Machine-learning estimates, not calculations

According to surrogate r²SCAN+rVV10, CoGa3(111)/ZrB2(10-11) has an ideal work of separation (W_sep) of 2.66 J/m^2. At the surrogate r²SCAN+rVV10 level, Ti(0001) on C-terminated W2C(110) (remark: this method has passed no lab check, and failed one on pairs that react) shows a separation work of 5.37 J/m^2. At the surrogate r²SCAN+rVV10 level, Zr3Te(100)/TiRu(100) shows an ideal work of separation (W_sep) of 4.14 J/m^2. According to surrogate r²SCAN+rVV10, P6/mmm YB2(11-20) on I-42m Cu2WS4(001) (remark: this method failed a lab check: work of separation) has an ideal work of separation (W_sep) of 1.59 J/m^2.